| formula | space group | system | method | remark | result |
|---|---|---|---|---|---|
| Yb2Np2MnCd2O12 | Cc | - | ML-r2SCAN+U | - | vibrational free energy at 1000 K -267 meV/atom |
| triclinic Np₃CdRb₂O₁₂ | P1, triclinic | - | ML-r2SCAN | - | cell volume per atom 18.2 Å^3/atom |
| Li6MnO4 | P42/nmc | - | ML-r2SCAN+U | - | predicted E_g (direct) 3.28 eV |
| monoclinic Ti₃Hf₇Si₁₀ | P2₁/c, monoclinic | - | ML-r2SCAN | - | bulk modulus 155 GPa |
| triclinic Si₁₇H₁₅BF₂P₂O₂ | P-1, triclinic | - | ML-r2SCAN+rVV10 shifted to the HSE06 gap | - | theoretical maximum power conversion efficiency of a 0.5 μm thick solar cell from direct absorption 9.6 % |
| KAg5Te2Se | P42/mnm | - | ML-r2SCAN+rVV10 | - | energy of cohesion 3.03 eV atom⁻¹ |
| monoclinic ZrCl₃C₃Au₂ | C2/m, monoclinic | - | ML-r2SCAN | - | tensile modulus 36.4 GPa |
| rhombohedral Hf₂Sc₃Ga₂Si₃Ni₂ | R3m, rhombohedral | - | ML-r2SCAN | - | minimum unscreened ħω_p over polarizations 1.69 eV |
| monoclinic Ni₁₈NbHfLu₄ | C2/c, monoclinic | - | ML-r2SCAN | - | product of resistivity and mean free path 21.6 ×10⁻¹⁶ Ω m² |
| monoclinic ZnV₂Ge | P2₁/m, monoclinic | - | ML-r2SCAN | - | ρλ product along the least favorable axis 57 ×10⁻¹⁶ Ω m² |
| monoclinic Bi₄CaO₉ | C2, monoclinic | - | ML-r2SCAN+U | - | vibrational free energy at 100 K 50.4 meV/atom |
| La4SiPPt2 | P2/m | - | ML-r2SCAN+rVV10 | - | reflectivity (650 nm) 41.0 % |
| triclinic Si₃₀H₄₈O₂ | P-1, triclinic | - | ML-r2SCAN+rVV10 | - | energy separation to the next conduction band 0.08 eV |
| triclinic ThPbK₂Se₄ | P1, triclinic | - | ML-r2SCAN+SOC | - | spin splitting of the valence band 34.91 meV |
| monoclinic GaTlNa₉Br₇Cl₆ | P2/c, monoclinic | - | ML-r2SCAN+rVV10 | - | band gap pressure coefficient -57 meV/GPa |
| CrSi on AlGaAs2(001) | - | - | ML-r2SCAN with HSE06 band edges | this method failed a lab check | hole injection barrier 0.78 eV |
| cubic Ni₁₂Co₁₇ | I-43m, cubic | - | ML-r2SCAN | - | reflectivity (550 nm) 63.8 % |
| monoclinic PbSr₃O₄ | P2₁, monoclinic | - | ML-r2SCAN | - | largest effective transverse piezoelectric coefficient of a clamped film 0.65 C/m2 |
| monoclinic In₂Ba₃As₄ | C2/c, monoclinic | at T = 300 K | ML-r2SCAN+rVV10 | - | median phonon scattering time for heat-carrying modes 13.0 ps |
| W2AlSi3 | P4mm | - | ML-r2SCAN | - | interband ε_2 at 0.5 eV 18.2 |
| MgPd (110) (Pm-3m) on a CuInTe₂ (110) (I-42d) substrate | - | - | ML-r2SCAN+rVV10 with HSE06 band edges | this method failed a lab check | hole injection barrier 0.57 eV |
| rhombohedral Pt₂RbS₃ | R-3m, rhombohedral | point defect F_S, Δμ at the growth limit of lowest defect ΔH_f | ML-r2SCAN with HSE06 band edges | further charges may be stable | formation energy E_f of the defect with charge +1 for a Fermi level at the top of the valence band 1.31 eV |
| Fm-3m HoS(100) on Fm-3m TbN(100) | - | - | ML-r2SCAN+rVV10 | - | interface dipole -0.28 eV |
| tetragonal Si₂Ge₄MoSe₂S₁₂ | P4₂/mmc, tetragonal | - | ML-r2SCAN+rVV10 | - | hole DOS mass m_dh 4.7 m_0 |
| MgZn2Se3 | Cc | Ir on Zn's site | ML-r2SCAN with HSE06 band edges | further charges may be stable | (1+/0) defect level below the bottom of the conduction band 1.69 eV |
| orthorhombic MnBC₅Au₅F₂ | Fdd2, orthorhombic | - | ML-r2SCAN+U+rVV10 shifted to the HSE06 gap | - | absorption threshold for vertical transitions at α = 10 μm⁻¹ 2.15 eV |
| tetragonal Ni₂ZnLa₈ | I4/m, tetragonal | - | ML-r2SCAN | probably metallic, and in good metals electrons carry most of the heat | minimum lattice thermal conductivity κ_min 0.328 W/(m K) |
| Pb(OH)Br | Pnma | - | ML-r2SCAN | - | m_h* (∥ c) 1.83 m_0 |
| tetragonal Ca₂AlNiSb₃Rh | P-42m, tetragonal | - | ML-r2SCAN+rVV10 | - | bulk/shear modulus ratio 2.91 |
| triclinic copper cadmium tin sulphide | P-1, triclinic | at T = 300 K | ML-r2SCAN | - | four-phonon percentage of the total scattering rate of heat-carrying phonons 20.2 |
| triclinic TaYON₂ | P-1, triclinic | - | ML-r2SCAN | - | hole DOS mass m_dh 2.92 m_0 |
| AgPtRhO4 | Imma | (011) surface | ML-r2SCAN | - | predicted band gap at the surface 0.00 eV |